| formula | symmetry | theory | zero-frequency electronic refractive index |
|---|---|---|---|
| orthorhombic BiSb3O4Br4 | Amm2, orthorhombic | ML-r2SCAN+rVV10 shifted to the HSE06 gap | 2.5 |
| monoclinic ordered K0.5Rb0.5YGeSe3 | P2_1/m, monoclinic | ML-r2SCAN+rVV10 shifted to the HSE06 gap | 2.6 |
| tetragonal Ca2TiGeS3O3 | P4mm, tetragonal | ML-r2SCAN shifted to the HSE06 gap | 2.4 |
| orthorhombic ordered Ca2Al1.5Ga1.5H3O8 | Cmce, orthorhombic | ML-r2SCAN shifted to the HSE06 gap | 1.7 |
| monoclinic BaSi(AsO4)2 | C2/m, monoclinic | ML-r2SCAN shifted to the HSE06 gap | 1.7 |
| tetragonal Cu3Li2BiW4O16 | I-42d, tetragonal | ML-r2SCAN shifted to the HSE06 gap | 2.4 |
| tetragonal LiTl2PaN4 | I4/m, tetragonal | ML-r2SCAN shifted to the HSE06 gap+SOC | 3.0 |
| monoclinic SnO(MoO4) | C2/c, monoclinic | ML-r2SCAN shifted to the HSE06 gap | 2.0 |
| triclinic ZnV2H4F16 | P-1, triclinic | ML-r2SCAN+rVV10 shifted to the HSE06 gap | 1.60 |
| rhombohedral CrPb3(PO4)6 | R3, rhombohedral | ML-r2SCAN shifted to the HSE06 gap | 2.1 |
| rhombohedral Cs4SnBr6 | R-3c, rhombohedral | ML-r2SCAN+rVV10 shifted to the HSE06 gap | 1.8 |
| monoclinic CaBiAuTe3 | Pc, monoclinic | ML-r2SCAN+rVV10 shifted to the HSE06 gap | 3.8 |